## ZrCu<sub>2</sub>SnHg<sub>2</sub>O<sub>8</sub> (space group No. 74)
ML-r2SCAN+U results
estimated band-gap energy: 0.96 eV

## Ta<sub>3</sub>C (space group No. 12)
ML-DFT (r2SCAN) results
estimated band-gap energy: 0.00 eV

## Ag<sub>6</sub>ZnF<sub>8</sub> (space group No. 148)
ML-DFT (r2SCAN) results
estimated band-gap energy: 0.93 eV

## Y<sub>2</sub>ZnSn<sub>4</sub> (space group No. 115)
ML-r2SCAN+rVV10 results
estimated band-gap energy: 0.00 eV

## Si<sub>15</sub>H<sub>11</sub>ClO<sub>2</sub> (space group No. 2)
ML-r2SCAN+rVV10 results
estimated band-gap energy: 2.14 eV

## BaLa<sub>2</sub>Cu<sub>2</sub>N<sub>3</sub> (space group No. 139)
ML-DFT (r2SCAN) results
estimated band-gap energy: 0.00 eV

## Ca4Gd3YSb4 (space group P-3m1)
ML-DFT (r2SCAN) results
estimated band-gap energy: 0.00 eV

## ZrMn2C3 (space group P-3m1)
ML-DFT (r2SCAN) results
estimated band-gap energy: 0.00 eV